Estimates for ideal, clean interfaces

estimated r²SCAN+rVV10 predicts that a rutile IrO2 (101)/cubic HoTl (110) stack has a work of interfacial separation of 3.89 J m⁻².
estimated r²SCAN+rVV10 predicts that an orthorhombic LaGaO3 (110)/rhombohedral Cs2O (0001) stack has a work of interfacial separation of 0.61 J m⁻².
estimated r²SCAN+rVV10 gives a trigonal La2O2Se (01-11)/cubic BAs (110) stack a work of interfacial separation of 0.79 J m⁻².
estimated r²SCAN+rVV10 gives Sn(100) on Na2O(110) (antifluorite structure) (remark: this method failed a lab check: a work of adhesion's change between two substrates) a work of separation (WoS) of 0.96 J m⁻².
estimated r²SCAN+rVV10 gives a hexagonal LaZn5 (10-10)/cubic NbC (100) stack a work of interfacial separation of 1.78 J m⁻².
estimated r²SCAN+rVV10 gives a face-centered cubic Ag (100)/cubic YIr2 (111) stack a work of interfacial separation of 2.47 J m⁻².
estimated r²SCAN+rVV10 gives an antiperovskite Ti3InN (100)/hexagonal AgCoO2 (10-10) stack (remark: this method failed a lab check: work of separation) a work of interfacial separation of 3.39 J m⁻².
estimated r²SCAN+rVV10 gives a trigonal HfSe2 (0001)/cubic PbS (111) stack a work of interfacial separation of 0.26 J m⁻².
estimated r²SCAN+rVV10 predicts that Pm-3m YbHg(100) on Cmc21 SrBi2Ta2O9(100) (remark: this method failed a lab check: work of separation) has a work of interfacial separation of 2.72 J m⁻².
estimated r²SCAN+rVV10 predicts that P63/mmc RhTe(10-11) on C2/c GdNbO4(010) (remark: this method failed a lab check: work of separation) has a work of interfacial separation of 0.57 J m⁻².
estimated r²SCAN+rVV10 gives I4/m Ti4O5(100) on Cmcm Pd3Te2(110) a work of interfacial separation of 2.51 J m⁻².
estimated r²SCAN+rVV10 predicts that a marcasite-type NiSb2 (101)/cubic Ge (100) stack (remark: this method failed a lab check: work of separation) has a work of interfacial separation of 1.37 J m⁻².